Estimated by a model fitted to DFT

surrogate r2SCAN+rVV10 predicts that t-HfO2(100) with a HfSiS(001) overlayer (remark: this method failed a lab check: work of separation) has a work of separation of 0.9 J/m².

surrogate r2SCAN+rVV10 predicts that Pmmn Cu3Sn(100) on Pnma Co2Si(001) has a work of separation of 3 J/m².

surrogate r2SCAN+rVV10 predicts that NbRu(101) with a FeNi3(100) overlayer has a work of separation of 5 J/m².

surrogate r2SCAN+rVV10 gives IrO2(101) with a ZrTe(10-10) overlayer a work of separation of 1.7 J/m².